Surrogate-model predictions

surrogate r2SCAN+rVV10 run on cubic Yb(100) on Cu3Au-type HfIr3(100) finished: work of separation = 3.4 J/m²
surrogate r2SCAN+rVV10 run on Im-3m W(100) on P3121 IrGe4(10-11) finished: work of separation = 4.1 J/m²
surrogate r2SCAN+rVV10 run on CuPd(110)/GeO2(101) (rutile structure) interface (remark: this method failed a lab check: a work of adhesion's change between two substrates) finished: work of separation = 1.6 J/m²
surrogate r2SCAN+rVV10 run on cubic RuS2(100) on hexagonal WS2(0001) finished: work of separation = 0.4 J/m²
surrogate r2SCAN+rVV10 run on Ca(001) on C(110) (diamond structure) (remark: this method failed its lab check) finished: work of separation = 2.8 J/m²
surrogate r2SCAN+rVV10 run on CsCl-type TiTc(100) on tetragonal InBi(001) finished: work of separation = 2.5 J/m²
surrogate r2SCAN+rVV10 run on monoclinic As2Se3(010) on monoclinic SrBiO3(010) finished: work of separation = 0.8 J/m²
surrogate r2SCAN+rVV10 run on cubic PtP2(110) on cubic MgAl2O4(110) finished: work of separation = 1.4 J/m²
surrogate r2SCAN+rVV10 run on Zn(0001) on ReB2(11−20) (rhenium diboride structure) (remark: this method has passed no lab check, and failed one on pairs that react) finished: work of separation = 2.8 J/m²
surrogate r2SCAN+rVV10 run on P6/mmm La10Si8O3(10-10) on Pmmn Cu3Ge(100) finished: work of separation = 2.1 J/m²
surrogate r2SCAN+rVV10 run on orthorhombic Mo2C(010) on rhombohedral AlF3(01-12) (remark: this method failed a lab check: work of separation) finished: work of separation = 1.3 J/m²
surrogate r2SCAN+rVV10 run on cubic LaH2(110) on tetragonal CuAlSe2(110) (remark: this method failed a lab check: work of separation) finished: work of separation = 1.4 J/m²
surrogate r2SCAN+rVV10 run on cubic CoGa(110) on layered LiNbO2(0001) (remark: this method failed a lab check: work of separation) finished: work of separation = 1 J/m²
surrogate r2SCAN+rVV10 run on NaCl-type GdSb(100) on CaFe2O4-type SrY2O4(001) (remark: this method failed a lab check: work of separation) finished: work of separation = 1.1 J/m²
surrogate r2SCAN+rVV10 run on rhombohedral Ba3As2O8(0001) on cubic Rb2Se(111) finished: work of separation = 0.8 J/m²
surrogate r2SCAN+rVV10 run on I4/mcm Ta2B(101) on Cmcm Sr2Ta2O7(010) (remark: this method failed a lab check: work of separation) finished: work of separation = 2.2 J/m²
surrogate r2SCAN+rVV10 run on cubic SrPd2(111) on cubic HfO2(111) (remark: this method failed a lab check: work of separation) finished: work of separation = 1.2 J/m²
surrogate r2SCAN+rVV10 run on Fm-3m InTe(110) on P-4m2 Si3Ge(112) [diamond structure (110)] (remark: this method failed a lab check: work of separation) finished: work of separation = 1.4 J/m²
surrogate r2SCAN+rVV10 run on hexagonal CaAgAs(10-10) on cubic InAs(111)A finished: work of separation = 1.2 J/m²
surrogate r2SCAN+rVV10 run on rhombohedral MoB2(10-14) on face-centered cubic Pd(100) finished: work of separation = 4.1 J/m²
surrogate r2SCAN+rVV10 run on wurtz-stannite Cu2MgSiSe4(010) on rhombohedral BiI3(0001) finished: work of separation = 0.2 J/m²
surrogate r2SCAN+rVV10 run on Fd-3m MgCu2(110) on Pm-3n Mo3Ge(110) finished: work of separation = 4.8 J/m²
surrogate r2SCAN+rVV10 run on rhombohedral Sb2Te2Se(0001) on trigonal CaIr2P2(10-10) finished: work of separation = 0.9 J/m²
surrogate r2SCAN+rVV10 run on Immm Li2PdO2(001) on Pbca PdSe2(001) finished: work of separation = 0.4 J/m²